Values estimated by a neural network for possibly hypothetical materials (not first-principles results)

With ML-DFT (r2SCAN), we obtain for the interface between Ag3Ti and amorphous HfO2, with 4.5 interfacial O atoms per nm² (remark: a learned potential made the glass; this method failed a lab check) an effective work function of 4.3 eV.

With ML-DFT (r2SCAN), we obtain for the interface between crystalline Zr3TaN4 and amorphous SiO2 (remark: a learned potential made the glass; this method failed a lab check) an effective work function of 4.7 eV.

With ML-DFT (r2SCAN), we obtain for the interface between crystalline PtC and amorphous ZrO2 (remark: a learned potential made the glass; this method failed a lab check) an effective work function of 4.6 eV.

With ML-DFT (r2SCAN), we obtain for the interface between largely disordered La3Pt and amorphous HfO2 (remark: a learned potential made the glass; this method failed a lab check) an effective work function of 3.3 eV.